Throughout this document, values are a machine-learned model's estimates of what the named functional would produce, not calculations or measurements. Some random noise has been added.

Our estimated DFT-HSE06 estimate of the binding energy (positive if they attract) (between neutral defects) for interstitial C next to interstitial Na in zinc-blende SiGe (F-43m, an ordered alloy) is about 0.9 eV.
Property: binding energy (positive if they attract) (between neutral defects); system: the complex formed by vanadium in an interstitial position and nitrogen incorporated on the silicon sublattice in zinc-blende Si0.5Ge0.5 (#216, ordered alloy phase); estimated DFT-HSE06 value: 3.1 eV.
For a vacancy with one Al and three B on neighbouring lattice sites in Si, the overall cluster binding energy (all species neutral, positive when more stable than the fully separated parts) at the estimated DFT-HSE06 level of theory is 2.7 eV.
The segregation energy per dopant atom for indium substituting for Si at the interface that Si(001) forms with LaCu2 (remark: an idealized interface), according to estimated DFT-r2SCAN, is -2.15 eV.
The estimated DFT-HSE06 number for the complex binding energy (neutral pair from neutral constituents, positive means attraction) of Sc on Zn's site next to interstitial B in InGaZnO4 (P2/m, an ordered alloy) is -0.45 eV.
Our estimated DFT-r2SCAN estimate of the segregation energy per atom (most stable interface position minus a position inside the semiconductor) for one indium atom in place of a host Si atom at the interface that SiGe(110) forms with LaGe (relaxed from COD 7222537) (remark: an idealized interface) is -1.4 eV.
The estimated DFT-HSE06 value of the interstitial trapping energy (energy before capture minus energy after, neutral charge states throughout) for a single boron interstitial held at a vacancy decorated with one C on adjacent substitutional sites in diamond cubic Si (Fd-3m) is 6.33 eV.
Question: For a film of Ag(111) on α-cristobalite-type SiO2(101) with 4.9 atoms/nm² of boron at the interface (remark: not checked against measurements), what is the relaxed work of separation (cost per unit area of detaching the film, with the impurity on the more favourable face) in estimated DFT-r2SCAN? Answer: 0.0 J/m^2.
Modelling one tantalum atom in an interstitial position sitting between the Zr film and the Si(111) surface (remark: an idealized interface) with estimated DFT-r2SCAN, one finds that the solute segregation energy (energy with the dopant at its preferred interface site less that with it in the semiconductor) is -2.10 eV.
This section concerns an overlayer of Fe(110) on Co-ended CoSi(111) with 4.5 atoms/nm² of carbon at the buried interface (remark: this method has passed no lab check, and failed one on pairs that react), whose relaxed work of separation in estimated r2SCAN+rVV10 is 2.9 J/m^2.
